Ca₀.₅Pb₀.₅Zr₀.₇₅Sn₀.₂₅O₃/CaGe₀.₂₅Ti₀.₇₅O₃ heterojunction grown on PbSnO₃(001) by an ML model of a dielectric-dependent hybrid + SOC (remark: this method failed a lab check) -> electron barrier from the first layer into the second -1.6 eV
SrTiO3/Ca0.5Pb0.5ZrO3 on LaGa0.5Y0.5O3(001) by an ML model of a dielectric-dependent hybrid + SOC (remark: this method failed a lab check) -> electron barrier from the first layer into the second 1.8 eV
KSbO₃/KSb₀.₇₅Ta₀.₂₅O₃ heterojunction grown on Ba₀.₅Ca₀.₅Hf₀.₇₅Ge₀.₂₅O₃(001) by an ML model of a dielectric-dependent hybrid + SOC (remark: this method failed a lab check) -> electron barrier from the first layer into the second 1.3 eV
NaSb₀.₇₅Ta₀.₂₅O₃/La₀.₅Bi₀.₅In₀.₅Lu₀.₅O₃ heterojunction grown on AgSbO₃(001) by an ML model of a dielectric-dependent hybrid + SOC (remark: this method failed a lab check) -> electron barrier from the first layer into the second 1.3 eV
SrTi₀.₂₅Sn₀.₇₅O₃/KTaO₃ heterojunction grown on KNbO₃(001) by an ML model of a dielectric-dependent hybrid + SOC (remark: this method failed a lab check) -> electron barrier from the first layer into the second -1.3 eV
Ca₀.₅Sr₀.₅SnO₃/PbZrO₃ heterojunction grown on La₀.₅Bi₀.₅In₀.₅Y₀.₅O₃(001) by an ML model of a dielectric-dependent hybrid + SOC (remark: this method failed a lab check) -> electron barrier from the first layer into the second 0.6 eV
SrTiO₃/K₀.₅Ag₀.₅Ta₀.₅Nb₀.₅O₃ heterojunction grown on NdGaO₃(001) by an ML model of a dielectric-dependent hybrid + SOC (remark: this method failed a lab check) -> electron barrier from the first layer into the second -0.4 eV
BiGaO₃/Sr₀.₅Ba₀.₅TiO₃ heterojunction grown on NdGaO₃(001) by an ML model of a dielectric-dependent hybrid + SOC (remark: this method failed a lab check) -> electron barrier from the first layer into the second -0.6 eV
β-AlIn0.25Ga0.75O3/β-Al0.75In0.5Ga0.75O3 on β-Al1.25In0.25Ga0.5O3(−201) by an ML model of a dielectric-dependent hybrid + SOC (remark: this method failed a lab check) -> electron barrier from the first layer into the second -0.5 eV
Ca₀.₅Sr₀.₅SnO₃/La₀.₅Y₀.₅Ga₀.₅Sc₀.₅O₃ heterojunction grown on BaTiO₃(001) by an ML model of a dielectric-dependent hybrid + SOC (remark: this method failed a lab check) -> electron barrier from the first layer into the second 2.6 eV
β-In₀.₅Al₁.₅O₃/β-Ga₀.₅Al₁.₅O₃ heterojunction grown on β-Ga₂O₃(010) by an ML model of a dielectric-dependent hybrid + SOC (remark: this method failed a lab check) -> electron barrier from the first layer into the second 0.7 eV
LaInO₃/AgSb₀.₇₅Ta₀.₂₅O₃ heterojunction grown on KTaO₃(001) by an ML model of a dielectric-dependent hybrid + SOC (remark: this method failed a lab check) -> electron barrier from the first layer into the second -2.7 eV
β-In₀.₅Al₁.₅O₃/β-Ga₁.₂₅Al₀.₇₅O₃ heterojunction grown on β-Al₂O₃(−201) by an ML model of a dielectric-dependent hybrid + SOC (remark: this method failed a lab check) -> electron barrier from the first layer into the second -0.3 eV
CaZrO₃/BaTi₀.₇₅Sn₀.₂₅O₃ heterojunction grown on Sr₀.₅Pb₀.₅TiO₃(001) by an ML model of a dielectric-dependent hybrid + SOC (remark: this method failed a lab check) -> electron barrier from the first layer into the second -2.3 eV
AgNb₀.₇₅Ta₀.₂₅O₃/KNb₀.₂₅Ta₀.₇₅O₃ heterojunction grown on NdScO₃(001) by an ML model of a dielectric-dependent hybrid + SOC (remark: this method failed a lab check) -> electron barrier from the first layer into the second 0.3 eV
KNbO₃/PbZrO₃ heterojunction grown on SrSn₀.₇₅Ti₀.₂₅O₃(001) by an ML model of a dielectric-dependent hybrid + SOC (remark: this method failed a lab check) -> electron barrier from the first layer into the second 1.3 eV
KNbO₃/Ag₀.₅K₀.₅NbO₃ heterojunction grown on BaSnO₃(001) by an ML model of a dielectric-dependent hybrid + SOC (remark: this method failed a lab check) -> electron barrier from the first layer into the second 0.0 eV
LaLu₀.₂₅Al₀.₇₅O₃/NaSbO₃ heterojunction grown on NaNb₀.₇₅Sb₀.₂₅O₃(001) by an ML model of a dielectric-dependent hybrid + SOC (remark: this method failed a lab check) -> electron barrier from the first layer into the second -3.4 eV
LaSc₀.₅Ga₀.₅O₃/CaSnO₃ heterojunction grown on LSAT(001) by an ML model of a dielectric-dependent hybrid + SOC (remark: this method failed a lab check) -> electron barrier from the first layer into the second -2.2 eV
β-Al1.25In0.25Ga0.5O3/β-AlIn0.25Ga0.75O3 on β-In0.25Ga1.75O3(−201) by an ML model of a dielectric-dependent hybrid + SOC (remark: this method failed a lab check) -> electron barrier from the first layer into the second -0.1 eV
β-Ga₂O₃/β-Ga₁.₇₅Lu₀.₂₅O₃ heterojunction grown on β-Al₀.₂₅Ga₁.₇₅O₃(−201) by an ML model of a dielectric-dependent hybrid + SOC (remark: this method failed a lab check) -> electron barrier from the first layer into the second 0.2 eV
Sr0.5Ba0.5Hf0.25Ge0.75O3/YAl0.75In0.25O3 on Sr0.5Pb0.5Hf0.25Ge0.75O3(001) by an ML model of a dielectric-dependent hybrid + SOC (remark: this method failed a lab check) -> electron barrier from the first layer into the second 2.6 eV
PbHfO3/Sr0.5Pb0.5HfO3 on KTa0.25Nb0.75O3(001) by an ML model of a dielectric-dependent hybrid + SOC (remark: this method failed a lab check) -> electron barrier from the first layer into the second 0.9 eV
AgNbO₃/KNbO₃ heterojunction grown on NdGaO₃(001) by an ML model of a dielectric-dependent hybrid + SOC (remark: this method failed a lab check) -> electron barrier from the first layer into the second -0.1 eV